Estimates for ideal, clean interfaces

Calculations on the nickel monoboride (010)/Ir3Si4 (100) interface with ML-predicted r2SCAN+rVV10 yield a work of separation of 2.9 J/m².
With ML-predicted r2SCAN+rVV10, we obtain for the scandium monosulfide (100)/ZrNi3 (10-11) interface a work of separation of 2.5 J/m².
With ML-predicted r2SCAN+rVV10, we obtain for Cmcm ZrSi(010) on Cc Cu2SiSe3(010) (remark: this method failed a lab check: work of separation) a work of separation of 1.1 J/m².
With ML-predicted r2SCAN+rVV10, we obtain for the TiAlN2 (001) [rock salt (100)]/Pb2OClF (010) interface (remark: this method failed a lab check: work of separation) a work of separation of 0.7 J/m².
Calculations on the ruthenium aluminide (110)/BaMg2Sb2 (0001) interface with ML-predicted r2SCAN+rVV10 (remark: this method failed a lab check: work of separation) yield a work of separation of 2 J/m².
Calculations on the copper germanide (001)/diiron boride (001) interface with ML-predicted r2SCAN+rVV10 yield a work of separation of 3.3 J/m².
Calculations on the indium monotelluride (110)/silicon (110) interface with ML-predicted r2SCAN+rVV10 (remark: this method failed a lab check: work of separation) yield a work of separation of 1.5 J/m².
With ML-predicted r2SCAN+rVV10, we obtain for Cmcm BaPdS2(010) on Cm ScAl3N4(010) [wurtzite (11-20)] a work of separation of 0.8 J/m².
With ML-predicted r2SCAN+rVV10, we obtain for the ruthenium monosilicide (110)–cadmium (0001) interface (remark: this method has passed no lab check, and failed one on pairs that react) a work of separation of 1.6 J/m².
With ML-predicted r2SCAN+rVV10, we obtain for the cesium bromide (110)/KNdTe2 (10-11) interface a work of separation of 0.3 J/m².
Calculations on the nickel antimonide (10-10)/LaGa2 (10-11) interface with ML-predicted r2SCAN+rVV10 yield a work of separation of 1.7 J/m².
Calculations on the copper gallium diselenide (110)/ScAuSn (110) interface with ML-predicted r2SCAN+rVV10 yield a work of separation of 1.3 J/m².
Calculations on the yttrium tantalate (−111)–silver (111) interface with ML-predicted r2SCAN+rVV10 (remark: this method failed a lab check: a work of adhesion's change between two substrates) yield a work of separation of 0.6 J/m².
With ML-predicted r2SCAN+rVV10, we obtain for the iridium triphosphide (110)/potassium magnesium hydride (110) interface a work of separation of 1.9 J/m².
Calculations on the tin(IV) fluoride (001)/magnesium oxide (100) interface with ML-predicted r2SCAN+rVV10 yield a work of separation of 0.5 J/m².
Calculations on the erbium arsenide (100)/bismuth oxyiodide (001) interface with ML-predicted r2SCAN+rVV10 (remark: this method failed a lab check: work of separation) yield a work of separation of 0.5 J/m².